Learned estimates of DFT results for materials that may not exist

Formula	Method	Interfacial dipole energy [eV]
film of trigonal BaMg2As2(0001) on zircon-type NbBO4(110)	ML-r2SCAN+rVV10	-1.44
film of cubic ScN(100) on cubic CdSe(110)	ML-r2SCAN+rVV10	-1.39
film of α-V3S(110) on trigonal GeO2(10-11)	ML-r2SCAN+rVV10	-1.57
film of rhombohedral RbHoSe2(10-14) on tetragonal BaO2(110), fit 4	ML-r2SCAN+rVV10	1.72
film of monoclinic As2Te3(100) on perovskite YScO3(100)	ML-r2SCAN+rVV10	-0.06
film of AlB2-type YSi2(10-10) on hexagonal WSe2(0001), fit 2	ML-r2SCAN+rVV10	0.17
Cmc21 ZrGeTe4(010) on Pnma Tl2BeF4(100)	ML-r2SCAN+rVV10	-0.02
film of cubic MnS(100) on trigonal SiO2(01-11)	ML-r2SCAN+rVV10	-2.14
film of tetragonal Ba2PbO4(001) on cubic AlAs(110)	ML-r2SCAN+rVV10	-2.70
film of rhombohedral Sb(01-15) on tetragonal CaMoO4(112)	ML-r2SCAN+rVV10	-0.30
film of rhombohedral MgAl2Se4(0001) on grossite CaAl4O7(100)	ML-r2SCAN+rVV10	0.06
Pnma NiSi(111) on P4/ncc Sr3GeO5(101)	ML-r2SCAN+rVV10	1.68
film of tetragonal AgGaS2(101) on cubic Lu2O3(110)	ML-r2SCAN+rVV10	2.06
film of tetragonal Ta2Se(001) on cubic SrTiO3(100)	ML-r2SCAN+rVV10	-0.49
film of tetragonal Nb3Si(110) on tetragonal LuVO4(100)	ML-r2SCAN+rVV10	-0.69
Cmce Ga(001) on Cmcm YBO3(100)	ML-r2SCAN+rVV10	1.47
film of cubic CaS(100) on spinel ZnCr2O4(100)	ML-r2SCAN+rVV10	-1.51
film of trigonal La2O3(0001) on α-Cr2O3(01-12)	ML-r2SCAN+rVV10	-0.99
film of trigonal MgAl2C2(10-11) on tetragonal BaTiO3(100)	ML-r2SCAN+rVV10	-0.65
film of cubic Ba2MgWO6(100) on orthorhombic PdP2O6(010), fit 2	ML-r2SCAN+rVV10	-2.48
film of trigonal Pr2O3(01-11) on orthorhombic BaPdS2(110)	ML-r2SCAN+rVV10	0.48
film of rhombohedral Ga2O3(01-12) on chalcopyrite MgGeAs2(110), fit 2	ML-r2SCAN+rVV10	-0.42
P41212 Ti5Si4(001) on R-3 CaSnF6(01-12)	ML-r2SCAN+rVV10	-0.41
film of tetragonal NiF2(110) on rhombohedral CuGaO2(01-12)	ML-r2SCAN+rVV10	1.04